Surrogate-model predictions

## HfO2 (Pca21), single Ag atom replacing Hf and Sc occupying one Hf site on neighbouring sites
ML-estimated HSE06 results
energy released by the reaction Ag_Hf(0) + Sc_Hf(-1) → Ag_Hf–Sc_Hf(-1): 0.49 eV

## 4H-SiC, Be_C-Fe_i pair
surrogate HSE06 results
binding energy of the 0 complex: 2.37 eV